This document contains no calculations or measurements, only machine-learned estimates of what each named method would give. Some random noise has been added.

The surrogate HSE06 value of the pairing energy for neutral pair from neutral constituents (positive means attraction) for Co on Zn's site next to interstitial Cu in zinc-blende ZnSe (F-43m) is about 0.9 eV.
For a vacancy of O next to Cl on O's site in hexagonal La2O3 (P-3m1), we find the surrogate HSE06 pairing energy for neutral defects (> 0 is attractive) to be about 0.34 eV.
The entry for a complex of a F substitutional and a Na substitutional in cubic diamond (C) records the surrogate HSE06 E_b (positive means attraction) for neutral defects as 7.0 eV.
For the Sc–Br complex (Sc_{i}–Br_{S}) in 2H-molybdenum(IV) sulfide (P63/mmc, No. 194), the binding energy Eb (neutral defects, energy released on pairing) at the surrogate HSE06 level of theory is 0.1 eV.
